compound & symmetry & system & method & remark & result \\
\hline
YZn$_{12}$/ZnO(0001) stack & - & - & ML-r2SCAN with HSE06 band edges & this method failed a lab check & n-type Schottky barrier height -0.54 eV \\
Zr2Ta4Zn3C3 & C2/c & - & ML-r2SCAN & - & bulk modulus B$_{0}$ 173 GPa \\
AgMnSeO$_{6}$ & P$\bar{3}$1c & - & ML-r2SCAN & - & intraband plasma frequency 1.47 eV \\
amorphous Si55Sc33Al12 oxide & - & - & ML-r2SCAN & a learned potential made the glass & ΔE$_{f}$ -3.17 eV per atom \\
SnTa$_{2}$Se$_{4}$ & R$\bar{3}$m & - & ML-r2SCAN & without LO-TO splitting & ω$_{max}$(Γ) 246 1/cm \\
P-doped Rh at 850 K & - & - & ML-r2SCAN & - & free energy change per solute atom on segregation from the bulk to grain boundaries -1.45 eV \\
TiSb$_{2}$(112) (I4/mcm)/Lu(0001) (P6$_{3}$/mmc) & - & - & ML-r2SCAN+rVV10 & this method failed a lab check & work of separation (WoS) 2.77 J/m² \\
ScIr/Si(110) stack & - & - & ML-r2SCAN & - & γ$_{int}$ 0.47 J/m² \\
Fe$_{2}$Ge$_{3}$O$_{8}$ & C2/m & (100) face & an ML model of the study of adsorption in HSE06 (starting from r2SCAN's structures) & - & adsorption energy E$_{ads}$ of NH$_{3}$ calculated with the HSE06 hybrid functional -0.94 eV \\
CaSb$_{2}$Se$_{2}$F$_{4}$ & P2$_{1}$/c & - & ML-r2SCAN & - & effective mass of a hole (m*$_{h}$) 0.70 m_e \\
ZrZn/InAlAs$_{2}$(001) stack & - & - & ML-r2SCAN & - & γ$_{int}$ -0.10 J/m² \\
MnIn$_{2}$Br$_{4}$ & Pbam & (110) face & ML-r2SCAN & - & valence band maximum below the vacuum level 5.31 eV \\